Rough figures, taken from calculations and perturbed at random

approximate HSE06 predicts that the nearest-neighbour configuration of the F_O substitutional defect and interstitial H in monoclinic HfO2 in P21/c has a transition level above valence band (+2/0) of 4.1 eV.